Surrogate-model predictions

Compound, Functional, Remark, Work of separation [J m-2]
VTc (100) (Pm-3m) deposited on Ti2AlC (0001) (P63/mmc), ML-predicted r2SCAN+rVV10, -, 4.94
SrZrO3 (001) (Pnma) deposited on LiF (100) (Fm-3m), ML-predicted r2SCAN+rVV10, -, 0.54
CuZn (110) on Al-terminated 211 MAX-structured V2AlC (0001), ML-predicted r2SCAN+rVV10, "this method has passed no lab check, and failed one on pairs that react", 2.89
IrGe4 (0001) (P3121) deposited on CrSb (10-10) (P63/mmc), ML-predicted r2SCAN+rVV10, -, 1.83